Surrogate-model predictions

With surrogate HSE06, we obtain for As on Hf's site next to I on O's site in baddeleyite-type HfO2 a binding energy (positive if they attract) (As_Hf(-3) + I_O(-1) → As_Hf–I_O(-4)) of 1.58 eV.